Machine-learning estimates, not calculations

monoclinic HfO2, nearest-neighbour configuration of the Cu_i defect and Ta occupying one Hf site | ML-HSE06 | association energy for Ta_Hf(0) + Cu_i(+1) → Ta_Hf–Cu_i(+1): 0.34 eV
diamond cubic Si [Fd-3m], H at an interstitial site with an interstitial Cu atom as its nearest neighbour | ML-predicted HSE06 | pair binding energy at total charge +2: -0.21 eV
Hf0.5Zr0.5O2 in hafnia's polar orthorhombic form, with Hf and Zr in alternate (001) planes, complex of a Ca_Hf substitution and N in place of one O atom | estimated HSE06 | fixed-charge binding energy (q = -1): 0.62 eV
zinc-blende InP [F-43m], substitutional Al on the In sublattice paired with Sn on the In site | surrogate HSE06 | energy lowering upon pairing, Al_In(0) + Sn_In(+1) → Al_In–Sn_In(+1): -0.02 eV
α-quartz SiO2, Na substituting for Si with one Cu atom in an interstitial position as its nearest neighbour | surrogate HSE06 | complex binding energy for total charge 0: 3.19 eV
zinc-blende SiC, Se_C substitution paired with interstitial beryllium | estimated HSE06 | energy gain upon Se_C(+2) + Be_i(+2) → Se_C–Be_i(+4): -1.74 eV
bixbyite In2O3, nearest-neighbor pair of Ti on the In site and S in place of one O atom | ML-HSE06 | complex binding energy for total charge +5: -0.59 eV
rock-salt MgO, Li-on-Mg substitution paired with the Cu_Mg substitutional defect at nearest-neighbour distance | ML-HSE06 | binding energy (positive if they attract) (Cu_Mg(-1) + Li_Mg(-1) → Cu_Mg–Li_Mg(-2)): -0.34 eV
wurtzite GaN, I_N substitution next to a nitrogen vacancy | ML-HSE06 | binding energy (positive if they attract) (Fermi level at the conduction band's bottom): 1.66 eV
2H-WS2 [P63/mmc], complex of As replacing a S atom and a H interstitial | ML-estimated HSE06 | binding energy (positive if they attract) (As_S(-1) + H_i(+1) → As_S–H_i(0)): 1.56 eV
θ-Al2O3, Sc on Al's site next to Sn on Al's site | ML-predicted HSE06 | binding energy with the Fermi level at the conduction band's bottom: 0.28 eV
monoclinic ZrO2, P_O-Sc_Zr complex | ML-predicted HSE06 | energy gain upon P_O(+2) + Sc_Zr(-1) → P_O–Sc_Zr(+1): 0.86 eV
crystalline InGaZnO4, with Ga and Zn ordered in rows, one Ge atom in place of a host In atom with Mg on the Ga sublattice as its nearest neighbour | ML-HSE06 | Fermi-level-dependent binding energy at the valence band's top: 0.11 eV
bixbyite Sc2O3, 1NN complex of Ca substituting for Sc with a single Ba atom replacing Sc | ML-HSE06 | defect-pair binding energy for Ba_Sc(+1) + Ca_Sc(-1) → Ba_Sc–Ca_Sc(0): 0.69 eV
quartz-type GeO2, nearest-neighbor pair of a Li interstitial and a Nb_Ge substitution | ML-estimated HSE06 | binding energy for Nb_Ge(0) + Li_i(0) → Nb_Ge–Li_i(0): 1.41 eV
2H-WSe2 [P63/mmc], Al occupying one W site adjacent to an interstitial F atom | ML-estimated HSE06 | energy gain upon Al_W(-3) + F_i(-1) → Al_W–F_i(-4): -1.03 eV
β-Si3N4, complex of a single Al atom replacing Si and substitutional Y on the Si site at nearest-neighbour separation | ML-estimated HSE06 | binding energy associated with Al_Si(-1) + Y_Si(0) → Al_Si–Y_Si(-1): 0.25 eV
rhombohedral LaAlO3, vacancy left by a missing O atom and the In-on-La substitution on neighbouring sites | ML-HSE06 | neutral binding energy: 0.51 eV
germanium, nearest-neighbor pair of interstitial manganese and a platinum atom occupying a germanium site | ML-HSE06 | complex binding energy with E_F at the valence band's top: 0.79 eV
beta-Ga2O3 [C2/m], Mo_Ga substitutional defect next to a single N interstitial | ML-predicted HSE06 | pair binding energy (Mo_Ga(0) + N_i(-1) → Mo_Ga–N_i(-1)): 0.53 eV